Output of a DFT surrogate for known or invented materials (not simulated directly)

ML-RPBE run on TmNiB4 [Pbam, no. 55], (081) surface finished: adsorption energy of H by RPBE = -0.81 eV
ML-r2SCAN meta-GGA run on Ge0.85Sr0.08Al0.07O1.89 glass (remark: a learned potential made the glass) finished: formation energy = -2.25 eV/atom
ML-r2SCAN meta-GGA run on La3Sr3AgZn2 [P-62m, no. 189] finished: predicted band gap = 0.00 eV
ML-r2SCAN meta-GGA run on TlGe2PSe4 [R3m, no. 160], (01-12) surface finished: surface energy = 0.18 J/m2
ML-r2SCAN+rVV10 run on SnO2(110)/SnO2(100) (remark: this method failed a lab check) finished: work of separation = 1.78 J/m²
ML-r2SCAN+rVV10 run on Te0.61Se0.3Sn0.09 glass (remark: a learned potential made the glass) finished: formation energy = 0.03 eV/atom
ML-r2SCAN+rVV10 with HSE06 band edges run on interface between AgMg(110) and CaMoO4(001) (scheelite type) finished: electron barrier = 0.42 eV
ML-r2SCAN+rVV10 run on Ra6Na6Sc2V6O27 [P1, no. 1] finished: bulk modulus = 68 GPa
ML-r2SCAN+rVV10 run on Zn0.62Si0.28Sr0.1O1.28 glass (remark: a learned potential made the glass) finished: Young's modulus = 78 GPa
ML-r2SCAN+rVV10 with HSE06 band edges run on NaYS2(0001)/AlInP2(001) [zincblende (100)] interface finished: valence offset (film less substrate) = -1.46 eV
ML-r2SCAN meta-GGA run on PbNpF6 [Fm-3m, no. 225] finished: bulk modulus = 62 GPa
ML-r2SCAN meta-GGA run on MgCrIr4Ga2 [P4/mmm, no. 123] finished: resistivity at 300 K = 29.9 μΩ cm